Learned estimates of DFT results for known or invented materials.

a-Nb₂O₅-TiO₂-Ta₂O₅-ZrO₂ (30.2 mol% Nb₂O₅, 13.7 mol% Ta₂O₅ and 11.5 mol% ZrO₂, balance TiO₂) | ML-DFT-r2SCAN (remark: a learned potential made the glass) | ε(0): 24.5
Pt(111) deposited on Sn-ended Zr₂SnC(0001) | ML-r2SCAN+rVV10 (remark: this method failed a lab check) | work of interfacial separation per unit area: 3.75 J m⁻²